BL CrNbSe4 by ML-r2SCAN+rVV10 (remark: this method failed a lab check) => interfacial work of separation 0.347 J m-2